Properties predicted by machine learning for known or invented materials (not first-principles results).

tetragonal Ba1 Ga1 Pt1 Sn2 (I4mm) was studied in ML-DFT-r2SCAN, where its bulk modulus equals 69 GPa.

Within ML-r2SCAN+rVV10, Zn4N2I (P2/m) is found to have a bulk modulus of 70 GPa.

Within ML-DFT-r2SCAN, rhombohedral Ce3 O15 Pu2 Sr5 (R3c) is found to have a bulk modulus of 119 GPa.

Within ML-DFT-r2SCAN, tetragonal Ni2 Pd9 Zn1 (P4/mmm) is found to have a bulk modulus of 179 GPa.

Within ML-DFT-r2SCAN, monoclinic Au3 Ga1 Th1 (C2/m) is found to have a bulk modulus of 119 GPa.

monoclinic Co1 Ga1 Ni15 O19 (C2) was studied in ML-r2SCAN+U+rVV10, where its bulk modulus equals 210 GPa.

hexagonal aluminum fluoride (AlF3) (P6/mmm) was studied in ML-DFT-r2SCAN, where its bulk modulus equals 109 GPa.

orthorhombic As3 Ba3 Ga1 (Pnma) was studied in ML-r2SCAN+rVV10, where its bulk modulus equals 37.4 GPa.